# Output of a DFT surrogate for known or invented materials

Task: estimate the ML-DFT-r2SCAN result for ZrTcC$_{2}$(10-13) surface (space group P6$_{3}$/mmc).
Answer: work function φ 3.72 eV

Q: What does ML-r²SCAN+rVV10 give for F-43m AlP(110) on F-43m BAs(111)B, fit 2 (remark: this method failed a lab check)?
A: The ideal work of separation (W$_{sep}$) is 1.38 J/m2.

Task: estimate the ML-DFT-HSE06 result for amorphous Si95Sc5 oxynitride with 13% N (remark: a learned potential made the glass).
Answer: predicted electronic band gap taking tail states into account 4.89 eV

Task: estimate the ML-DFT-r2SCAN result for CsK$_{2}$InO$_{3}$ (space group C2/m).
Answer: hole mass 9.3 m₀

Q: What does ML-r²SCAN+U give for NbGa3Co2Te2O16 (space group Cc) (remark: without LO-TO splitting)?
A: The highest Γ-point phonon frequency is 833 1/cm.

Q: What does ML-HSE06+SOC give for Al$_{0.6875}$Ga$_{0.3125}$P$_{0.625}$Sb$_{0.375}$/AlSb$_{0.125}$P$_{0.875}$, coherently strained to (001)-oriented GaAs$_{0.8125}$P$_{0.1875}$ (remark: this method failed a lab check)?
A: The ΔE$_{v}$ (Al$_{0.6875}$Ga$_{0.3125}$P$_{0.625}$Sb$_{0.375}$ relative to AlP$_{0.875}$Sb$_{0.125}$) is 0.69 eV.

Task: estimate the ML-DFT-r2SCAN result for amorphous Co86Y10Mo4 (remark: a learned potential made the glass).
Answer: mass density (ρ) 8.17 g/cm³

Q: What does ML-DFT-r2SCAN give for LiSrGa(102) surface (space group Pnma)?
A: The surface energy is 0.59 J/m2.

Q: What does ML-DFT-r2SCAN give for La$_{3}$Pt$_{2}$Ge$_{3}$(130) surface (space group Cmcm)?
A: The work function φ is 3.28 eV.

Task: estimate the ML-r²SCAN+rVV10 result for MgB$_{2}$O$_{4}$(001) surface (space group Pnma).
Answer: ionization potential 7.15 eV

Q: What does ML-DFT-r2SCAN give for Ba2AlNbO6 (space group P-3m1)?
A: The predicted bandgap is 3.19 eV.

Q: What does ML-DFT-r2SCAN give for amorphous Al$_{24.7}$Si$_{14.5}$O$_{50.5}$N$_{10.3}$ (remark: a learned potential made the glass)?
A: The predicted electronic band gap taking tail states into account is 3.59 eV.

Task: estimate the ML-DFT-r2SCAN result for UI2Cl2O (space group Pma2).
Answer: r2SCAN electronic dielectric constant 5.09

Q: What does ML-DFT-r2SCAN give for Mn15Ni16Ag (space group Fm-3m)?
A: The plasma frequency ω$_{p}$ is 4.96 eV.

Q: What does ML-r²SCAN and r²SCAN+rVV10 give for CsKS (space group F-43m)?
A: The static dielectric constant κ is 6.8.

Q: What does ML-r²SCAN+rVV10 give for Na$_{6}$AtBr$_{5}$(11-1) surface (space group C2/m) (from the bulk band edges)?
A: The ionization potential is 5.97 eV.

Q: What does ML-r²SCAN+rVV10 give for amorphous Zr95H5 at 2.746 g/cm³ (remark: a learned potential made the glass)?
A: The formation energy per atom (E$_{form}$) is 0.20 eV atom⁻¹.

Q: What does ML-DFT-r2SCAN give for crystalline Nb$_{3}$Mo/a-Al$_{2}$O$_{3}$, with 2 interfacial O atoms per nm² (remark: a learned potential made the glass; this method failed a lab check)?
A: The effective workfunction Φ$_{eff}$ is 4.03 eV.

Q: What does ML-DFT-HSE06 give for Ca$_{3}$ZnPd$_{2}$C$_{8}$ (space group Pm) (remark: without LO-TO splitting)?
A: The highest Γ-point phonon frequency is 1931 1/cm.

Task: estimate the ML-DFT-HSE06 result for Ca$_{4}$GeTe$_{5}$(130) surface (space group I4) (from the bulk band edges).
Answer: ionization potential 4.92 eV

Task: estimate the ML-DFT-r2SCAN result for Hf$_{5}$Cr$_{4}$Co (space group P4/mmm).
Answer: E$_{form}$ 0.02 eV atom⁻¹

Task: estimate the ML-DFT-r2SCAN result for amorphous Si44La37Ta19 oxide (remark: a learned potential made the glass).
Answer: formation energy per atom (ΔE$_{f}$) -3.26 eV atom⁻¹

Task: estimate the ML-DFT-HSE06 result for a (100) slab of TmLuCl6 (space group C2/c) (from the bulk band edges) (remark: 4f levels left out).
Answer: ionization potential 8.99 eV

Task: estimate the ML-r²SCAN+rVV10 result for Li2ZnOsO6 (space group R3).
Answer: G 48.6 GPa